Machine-learning estimates, not calculations

rhodium(111) [Fm-3m] on a mercuric fluoride (111) [Fm-3m] substrate was studied in ML-predicted r2SCAN+rVV10 (remark: this method failed a lab check: work of separation), where its work of separation equals 1.53 J/m².
potassium(100) [Im-3m] on a lanthanum copper oxyselenide (100) [P4/nmm] substrate was studied in ML-predicted r2SCAN+rVV10 (remark: this method failed a lab check: work of separation), where its work of separation equals 0.6 J/m².
Within ML-predicted r2SCAN+rVV10, titanium(10-10) [P6₃/mmc] on a magnesium metagermanate (110) [C2/c] substrate (remark: this method failed a lab check: work of separation) is found to have a work of separation of 2.62 J/m².
Within ML-predicted r2SCAN+rVV10, Fm-3m Cu(110) on C2/m HgCdO2(010) (remark: this method failed a lab check: work of separation) is found to have a work of separation of 1.47 J/m².